Estimates for ideal, clean interfaces

Sc(0001) on a B-terminated MoB2(0001) substrate by ML-estimated r²SCAN+rVV10 (remark: this method has passed no lab check, and failed one on pairs that react) => work of separation 5.38 J/m²
cubic La(111)/rhombohedral NaScO2(10-14) junction by ML-estimated r²SCAN+rVV10 (remark: this method failed a lab check: work of separation) => work of separation 0.92 J/m²
Zr(0001) on a NiGe(111) substrate by ML-estimated r²SCAN+rVV10 (remark: this method has passed no lab check, and failed one on pairs that react) => work of separation 3.71 J/m²
orthorhombic GeAsSe(001)/cubic PrN(100) junction by ML-estimated r²SCAN+rVV10 => work of separation 0.53 J/m²
Ca(111) on a Ca-terminated CaSnO3(010) substrate by ML-estimated r²SCAN+rVV10 (remark: this method failed a lab check: a work of adhesion's change between two substrates) => work of separation 1.29 J/m²
MoSi2-type TaNi2(001)/NaCl-type ThGe(100) junction by ML-estimated r²SCAN+rVV10 => work of separation 3.53 J/m²
cubic YZn(110)/tetragonal CuInSe2(110) junction by ML-estimated r²SCAN+rVV10 (remark: this method failed a lab check: work of separation) => work of separation 1.92 J/m²
Pd(001) on a Nb2C(01−11) substrate by ML-estimated r²SCAN+rVV10 (remark: this method has passed no lab check, and failed one on pairs that react) => work of separation 4.17 J/m²
SiC(100) (F-43m)/cubic NaBr(100) junction by ML-estimated r²SCAN+rVV10 => work of separation 1.07 J/m²
tetragonal Pd4S(001)/hexagonal ZnO(10-10) junction by ML-estimated r²SCAN+rVV10 (remark: this method failed a lab check: work of separation) => work of separation 1.85 J/m²
ε-GaSe(0001)/hexagonal ZnS(0001)A junction by ML-estimated r²SCAN+rVV10 => work of separation 0.12 J/m²
hexagonal BaAgP(0001)/hexagonal MgTe(10-10) junction by ML-estimated r²SCAN+rVV10 => work of separation 0.96 J/m²
Cmcm YSi(001) on P-4m2 InGaP2(100) [zincblende (110)] by ML-estimated r²SCAN+rVV10 (remark: this method failed a lab check: work of separation) => work of separation 1.32 J/m²
orthorhombic PdSi(101)/tetragonal NbP(001) junction by ML-estimated r²SCAN+rVV10 => work of separation 3.71 J/m²
cubic LaSe(100)/rhombohedral RbSmSe2(10-11) junction by ML-estimated r²SCAN+rVV10 (remark: this method failed a lab check: work of separation) => work of separation 0.59 J/m²
hexagonal Ti(10-10)/cubic BaTe(100) junction by ML-estimated r²SCAN+rVV10 (remark: this method failed a lab check: work of separation) => work of separation 1.19 J/m²
P63/mmc Be(10-11) on P4/nmm NdOCl(001) by ML-estimated r²SCAN+rVV10 (remark: this method failed a lab check: work of separation) => work of separation 0.31 J/m²
TiSi2(111) (Fddd)/orthorhombic Mg2SiO4(100) junction by ML-estimated r²SCAN+rVV10 (remark: this method failed a lab check: work of separation) => work of separation 0.77 J/m²
orthorhombic NiSi(011)/monoclinic BiVO4(110) junction by ML-estimated r²SCAN+rVV10 (remark: this method failed a lab check: work of separation) => work of separation 1.33 J/m²
tetragonal YSi2(103)/tetragonal MnGa(001) junction by ML-estimated r²SCAN+rVV10 => work of separation 3.3 J/m²
fcc Au(111)/C15 LuIr2(100) junction by ML-estimated r²SCAN+rVV10 => work of separation 2.96 J/m²
hexagonal Ti(10-11)/D022 NbGa3(101) junction by ML-estimated r²SCAN+rVV10 => work of separation 3.84 J/m²
P63/mmc Tc(10-10) on F-43m ZnTe(100) by ML-estimated r²SCAN+rVV10 (remark: this method failed a lab check: work of separation) => work of separation 1.83 J/m²
rutile IrO2(100)/mullite-type Bi2Al4O9(010) junction by ML-estimated r²SCAN+rVV10 (remark: this method failed a lab check: work of separation) => work of separation 1.04 J/m²